Predictions of a model fitted to DFT.

| crystal | space group | system | functional | ionization energy [eV] |
|---|---|---|---|---|
| Sr₉Li₂Si₆O₂₂ | No. 14 | (110) facet, from the bulk band edges | ML-DFT-HSE06 | 6.35 |
| magnesium mercury selenide Mg₂HgSe₃ | No. 9 | (010) facet, from the bulk band edges | ML-r2SCAN+rVV10 | 6.32 |
| Ca2Ta2O7 | C2/m | (021) surface, from the bulk band edges | ML-DFT-HSE06 | 8.65 |
| Mg₂Ge₂AsP₃ | No. 5 | (100) facet, from the bulk band edges | ML-DFT-HSE06 | 5.78 |
| Li2TiTe3 | C2/c | (13-3) surface, from the bulk band edges | ML-DFT-r2SCAN | 4.93 |
| BaC₂PtO₅ | No. 127 | (102) facet, from the bulk band edges | ML-DFT-r2SCAN | 5.31 |
| Cs2GeAs2 | Ibam | (010) surface, from the bulk band edges | ML-r2SCAN+rVV10 | 2.40 |
| silver bismuth vanadium fluoride Ag₈Bi₇VF₃₂ | No. 139 | (001) facet, from the bulk band edges | ML-DFT-HSE06 | 6.54 |
| barium gold sulfide BaAu₂S₂ | No. 141 | (001) facet, from the bulk band edges | ML-r2SCAN+rVV10 | 4.78 |
| zirconium molybdenum nitride Zr₃MoN₆ | No. 36 | (130) facet, from the bulk band edges | ML-DFT-r2SCAN | 5.21 |
| potassium lithium magnesium telluride KLiMgTe₂ | No. 10 | (221̄) facet, from the bulk band edges | ML-DFT-r2SCAN | 4.87 |
| sodium iron chloride NaFeCl₁₄ | No. 1 | (100) facet, from the bulk band edges | ML-DFT-HSE06 | 7.67 |
| lanthanum titanium oxide La₂Ti₃O₉ | No. 165 | (011̄2) facet, from the bulk band edges | ML-DFT-r2SCAN | 6.27 |
| Rb2YUTe4 | P2/m | (10-1) surface, from the bulk band edges | ML-r2SCAN+rVV10 | 3.27 |
| rhodium iridium oxide Rh₃IrO₆ | No. 146 | (112̄0) facet, from the bulk band edges | ML-DFT-HSE06 | 6.42 |
| Hg₂P₃Cl | No. 15 | (110) facet, from the bulk band edges | ML-DFT-r2SCAN | 5.73 |
| barium stannate (BaSnO₃) | No. 2 | (001) facet, from the bulk band edges | ML-DFT-HSE06 | 5.83 |
| Ni2As2O7 | C2/m | (11-1) surface, from the bulk band edges | ML-DFT-HSE06 | 9.27 |
| Dion–Jacobson layered perovskite CsBiNb₂O₇ | - | (001) facet, from the bulk band edges | ML-DFT-HSE06 | 5.41 |
| potassium actinium protactinium sulfide K₃Ac₃PaS₈ | No. 166 | (011̄5) facet, from the bulk band edges | ML-DFT-HSE06 | 4.08 |
| γ-lanthanum metaborate | - | (010) facet, from the bulk band edges | ML-DFT-r2SCAN | 7.33 |
| strontium calcium sulfide Sr₄CaS₅ | No. 166 | (101̄10) facet, from the bulk band edges | ML-r2SCAN+rVV10 | 4.86 |
| barium magnesium fluoride (BaMgF₄) | No. 15 | (010) facet, from the bulk band edges | ML-DFT-r2SCAN | 8.64 |
| Zn₃SbN₃ | No. 148 | (011̄2) facet, from the bulk band edges | ML-DFT-HSE06 | 4.52 |
| strontium tin sulfide SrSnS₂ | No. 166 | (101̄1) facet, from the bulk band edges | ML-DFT-HSE06 | 4.33 |
| Sc₂IF₅ | No. 65 | (100) facet, from the bulk band edges | ML-DFT-HSE06 | 7.32 |
| copper indium sulfide (CuInS₂) | No. 115 | (112) facet, from the bulk band edges | ML-DFT-HSE06 | 5.74 |
| TiV₂Zn₂N₂O₁₃ | No. 166 | (0001) facet, from the bulk band edges | ML-r2SCAN+U | 7.92 |
| BeGa2SiAs4 | I-4 | (001) surface, from the bulk band edges | ML-r2SCAN+rVV10 | 5.11 |
| calcium stannate (CaSnO₃) | No. 140 | (100) facet, from the bulk band edges | ML-DFT-r2SCAN | 7.08 |
| InTiO3 | P-31m | (2-1-11) surface, from the bulk band edges | ML-DFT-HSE06 | 6.68 |
| ruthenium phosphide RuP₃ | No. 2 | (001) facet, from the bulk band edges | ML-DFT-r2SCAN | 5.48 |